- Dy4Sn3O12 (P1): ML-DFT (r2SCAN) zero point energy 62.6 meV/atom
- MnPtS4 (C2/m): ML-r²SCAN+rVV10 zero point energy 45.5 meV/atom
- V4Si3 (Pnma): ML-DFT (r2SCAN) zero point energy 53.6 meV/atom
- MnBaOS (Cmc2_1): ML-DFT (r2SCAN) zero point energy 38.9 meV/atom
- CdGa4Cu5Pd3 (I4/mmm): ML-DFT (r2SCAN) zero point energy 26.1 meV/atom
- Li6RbBAs2O10 (Fm-3): ML-DFT (r2SCAN) zero point energy 82 meV/atom
- K2LiLuH6 (R-3m): ML-DFT (r2SCAN) zero point energy 110 meV/atom
- ZnMgTe2 (Amm2): ML-r²SCAN+rVV10 zero point energy 26.1 meV/atom
- SrTmCuS3 (Cmcm): ML-r²SCAN+rVV10 zero point energy 33.1 meV/atom
- RbHBrCl (Ima2): ML-r²SCAN+rVV10 zero point energy 52.8 meV/atom
- ZrTl4S4 (P2_1/m): ML-r²SCAN+rVV10 zero point energy 23.3 meV/atom
- Fe3Al2Ge3O12 (Cc): ML-r²SCAN+U zero point energy 76 meV/atom
- TiZnO4 (Pmn21): ML-r²SCAN+U zero point energy 69.3 meV/atom
- BAsO4 (Imma): ML-r²SCAN+U zero point energy 103 meV/atom
- LuYCa5O8 (P3): ML-DFT (r2SCAN) zero point energy 54.6 meV/atom
- Mg3CdTe4 (P-43m): ML-r²SCAN+rVV10 zero point energy 27.1 meV/atom
- RhHf6O12 (R-3): ML-DFT (r2SCAN) zero point energy 63.5 meV/atom
- LaCaAsTe (R3m): ML-r²SCAN+rVV10 zero point energy 23.5 meV/atom
- CoLa4OS6 (Cm): ML-DFT (r2SCAN) zero point energy 34.1 meV/atom
- Os5B4 (P6_3/mmc): ML-DFT (r2SCAN) zero point energy 60.1 meV/atom
- VSnO4 (Cm): ML-r²SCAN+U zero point energy 72.5 meV/atom
- AgTbAs2 (Pnma): ML-DFT (r2SCAN) zero point energy 23.6 meV/atom
- AuAsO3 (C2/m): ML-DFT (r2SCAN) zero point energy 71.7 meV/atom
- KS2AtO8 (C2/m): ML-r²SCAN+U zero point energy 85 meV/atom
- AgTmTe2 (P-3m1): ML-r²SCAN+rVV10 zero point energy 16.6 meV/atom
- Ru2CdNa3Se2O6 (Cm): ML-DFT (r2SCAN) zero point energy 52.5 meV/atom
- Al10V (Fd-3m): ML-DFT (r2SCAN) zero point energy 45.3 meV/atom
- Sc5La11O24 (C2): ML-DFT (r2SCAN) zero point energy 53.7 meV/atom
- Cd4Al2Si2O11 (C2): ML-DFT (r2SCAN) zero point energy 77 meV/atom
- SrRuPoO6 (P312): ML-DFT (r2SCAN) zero point energy 59.6 meV/atom
- CaSO4 (P2221): ML-DFT (r2SCAN) zero point energy 90 meV/atom
- Cu3GaAl2Se6 (C2): ML-DFT (r2SCAN) zero point energy 32.5 meV/atom